# A fitted model's guesses for possibly hypothetical materials

CaTl₂PbBr₄Cl₂ [Pc] was studied in ML-r2SCAN+rVV10, where its valence-band hole effective mass equals 0.9 mₑ.

Pnma lanthanum yttrium oxide (001) on P2₁2₁2₁ silver metasilicate (010) was studied in ML-r2SCAN+rVV10 (remark: this method failed a lab check), where its interface separation energy equals 1.8 J/m^2.

Within ML-DFT (r2SCAN), the interchange of one Pb atom and one Th atom in Pb-Th compound PbTh [Pnma] (charge: 0) is found to have a ΔE for site exchange of a nearby atom pair of 2.4 eV.

the titanium ditelluride/hafnium disulfide monolayer junction was studied in ML-r2SCAN+rVV10, where its unrelaxed work of adhesion equals 0.3 J/m^2.

S vacancy (V_S) diffusion in Li₄MgGe₂S₇ [P1̄] (ion charge: -2, path: the easiest) was studied in ML-HSE06 on a learned potential's paths, where its barrier height for migration equals 0.8 eV.

A (010) slab of Ta₄Al₂C (tantalum aluminum carbide) [Pbam] was studied in ML-DFT (r2SCAN), where its surface energy per unit area equals 2.6 J/m^2.

Within ML-r2SCAN+rVV10, melt-quenched amorphous Al₀.₇₆Lu₀.₁₉Si₀.₀₅O₁.₅₂₅ (remark: a learned potential made the glass) is found to have a mass density (ρ) of 4.5 g/cm^3.

a 4H-SiC channel with an amorphous Mg₀.₆Ti₀.₄O₁.₄ dielectric was studied in ML-r2SCAN with hybrid band edges (remark: a learned potential made the glass; this method failed a lab check), where its electron tunneling barrier equals 0.0 eV.

LaPd₄ThS₈ (lanthanum palladium thorium sulfide) [I4̄] was studied in ML-hybrid DFT (HSE06), where its estimated energy gap equals 1.2 eV.

SiB₄S₄(101) surface [I4̄] was studied in ML-DFT (r2SCAN), where its surface energy per unit area equals 0.8 J/m^2.

tungsten(110) in contact with magnesium oxide (110) (rock salt structure) was studied in ML-r2SCAN+rVV10 with HSE06 band edges, where its n-type Schottky barrier height equals 2.6 eV.

Within ML-r2SCAN+rVV10, Pnma molybdenum trioxide (100) on R3̄m RbLaS₂(0001) (remark: this method failed a lab check) is found to have an interface separation energy of 0.5 J/m^2.

KBa2Ag3Te6 [Pmmn] was studied in ML-r2SCAN+rVV10, where its E_form equals -0.9 eV per atom.

Within ML-DFT (r2SCAN), a dilute Fe solute in Ir [Fm-3m] is found to have a solution energy E_sol (elemental solute reference) of -0.4 eV.

Al₂Pu₂SnGeSiO₁₃(101̄2) surface [P3] was studied in ML-DFT (r2SCAN), where its surface energy per unit area equals 1.2 J/m^2.

AlW on an amorphous hafnium oxide substrate was studied in ML-DFT (r2SCAN) (remark: a learned potential made the glass), where its unrelaxed W_sep equals 2.2 J/m^2.